Task: estimate the ML-r2SCAN+rVV10 result for Tb3Gd2SiBr11 (space group #2).
Answer: energy offset of the next same-spin conduction band 0.0 eV

Q: What does ML-r2SCAN+rVV10 give for a neutral In vacancy in In2Te3 (space group Cc)?
A: The ΔM_tot per vacancy is 0.67 μ_B.

Q: What does ML-r2SCAN meta-GGA give for Ba4AuPd3 (space group Pmm2)?
A: The K/G is 2.3.

Task: estimate the ML-r2SCAN meta-GGA result for W2MnCr2 (space group #71).
Answer: SOC-corrected cohesive energy 4.8 eV atom⁻¹